{"formula": "AuPd₂Cr₂", "sg": "P4̄2₁m", "xc": "ML-DFT (r2SCAN)", "shear modulus G [GPa]": 58}
{"formula": "ScGeS₃", "sg": "P3̄", "xc": "ML-DFT (r2SCAN)", "formation energy [eV atom⁻¹]": -1.3}
{"formula": "a-SiO₂/a-HfO₂ (oxide layer: 75% Sr + 25% Ti)", "xc": "ML-DFT (r2SCAN)", "remark": "a learned potential made the glass; this method failed a lab check; the HfO2 is largely crystalline", "threshold-voltage change (ΔV_TH) [V]": -0.92}
{"formula": "barium hypophosphite (Ba(H₂PO₂)₂)", "sg": "Ccce", "xc": "ML-r²SCAN+rVV10", "hole mass [m0]": 2.5}
{"formula": "PdAu3Al2", "sg": "C2/m", "case": "(10-1) surface", "xc": "ML-DFT (r2SCAN)", "γ_surf [J m⁻²]": 1.1}
{"formula": "a-Ta₀.₃₉Nb₀.₃₄La₀.₂₇Ox", "xc": "ML-r²SCAN with HSE06's shift", "remark": "a learned potential made the glass; this method failed a lab check", "estimated optical gap E_opt from Tauc extrapolation [eV]": 4.6}
{"formula": "a-Se₀.₆In₀.₁₇Ge₀.₁₆As₀.₀₇", "xc": "ML-r²SCAN+rVV10", "remark": "a learned potential made the glass", "energy of formation from the elements [eV atom⁻¹]": -0.3}
{"formula": "LaₓBi₁₋ₓScO₃ (x = 0.5)/LaScO₃ interface grown on K₀.₅Na₀.₅Ta₀.₅Nb₀.₅O₃(001)", "xc": "an ML model of a dielectric-dependent hybrid + SOC", "remark": "this method failed a lab check", "conduction-band edge of LaScO₃ above that of La₀.₅Bi₀.₅ScO₃ [eV]": 1.6}
{"formula": "In₀.₆₂₅Ga₀.₃₇₅As₀.₉₃₇₅P₀.₀₆₂₅/InₓAl₁₋ₓP (x = 0.6875) interface grown on InP(001)", "xc": "ML-HSE06 + SOC", "remark": "this method failed a lab check", "valence-band edge of In₀.₆₂₅Ga₀.₃₇₅As₀.₉₃₇₅P₀.₀₆₂₅ above that of In₀.₆₈₇₅Al₀.₃₁₂₅P [eV]": 0.5}
{"formula": "MnLi₃O₂F₂", "sg": "Cmmm", "xc": "ML-r²SCAN+U", "formation energy [eV atom⁻¹]": -2.6}
{"formula": "Bi₆Sn₃Al₁₀Y₅", "sg": "Cm", "xc": "ML-r²SCAN+rVV10", "formation energy [eV atom⁻¹]": -0.4}
{"formula": "Sc₂PdBaO₆", "sg": "I4/mmm", "xc": "ML-DFT (r2SCAN)", "hole mass [m0]": 2.4}
{"formula": "a-Al₀.₈₁Sr₀.₁₉Ox", "xc": "ML-r²SCAN+rVV10", "remark": "a learned potential made the glass", "Young's modulus (Y) [GPa]": 111}
{"formula": "a-SiO₂/a-HfO₂ (oxide layer: 75% Gd + 25% Sc)", "xc": "ML-DFT (r2SCAN)", "remark": "a learned potential made the glass; this method failed a lab check; the HfO2 is largely crystalline", "threshold-voltage change (ΔV_TH) [V]": -0.38}
{"formula": "TmMg(100)/GdVO₄(110) Schottky contact", "xc": "ML-r²SCAN+rVV10 with HSE06 band edges", "remark": "this method failed a lab check; 4f levels left out", "electron barrier height [eV]": 0.4}
{"formula": "Zn", "sg": "Fm-3m", "case": "dilute Co solute", "xc": "ML-DFT (r2SCAN)", "solution enthalpy referenced to the pure solute element [eV]": 0.3}
{"formula": "amorphous silicon-boron-carbon (35 at.% Si, 21 at.% B and 44 at.% C, mass density 1.552 g cm⁻³)", "xc": "ML-r²SCAN+rVV10", "remark": "a learned potential made the glass", "Young's modulus (Y) [GPa]": 92}
{"formula": "amorphous SiO2/HfO2 with an oxide layer of 75% Th and 25% Mo", "xc": "ML-DFT (r2SCAN)", "remark": "a learned potential made the glass; this method failed a lab check; the HfO2 is largely crystalline", "threshold-voltage change (ΔV_TH) [V]": -0.31}
{"formula": "Rh₆ScSi₄", "sg": "P6̄m2", "xc": "ML-DFT-PBEsol", "intrinsic resistivity at 300 K [uOhm cm]": 36}
{"formula": "Sr2PtO4", "sg": "Pbam", "xc": "ML-DFT (r2SCAN)", "formation energy [eV atom⁻¹]": -2.1}
{"formula": "cubic zinc hexafluorozirconate", "xc": "ML-SCAN", "formation energy [eV atom⁻¹]": -3.5}
{"formula": "Pt₇Zn₁₃Th₃Ho", "sg": "P1̄", "xc": "ML-DFT (r2SCAN)", "bulk modulus [GPa]": 126}
{"formula": "PdBaTeO₆", "sg": "P312", "xc": "ML-r²SCANh", "formation energy [eV atom⁻¹]": -1.5}
{"formula": "LaAlO₃/KTaₓNb₁₋ₓO₃ (x = 0.75) interface grown on SrZr₀.₅Ti₀.₅O₃(001)", "xc": "an ML model of a dielectric-dependent hybrid + SOC", "remark": "this method failed a lab check", "conduction-band edge of KTa₀.₇₅Nb₀.₂₅O₃ above that of LaAlO₃ [eV]": -1.8}